Surrogate-model predictions

TiRu(100)/AuSn(10-10) stack | ML-estimated r²SCAN+rVV10 | ideal work of separation: 3.06 J m-2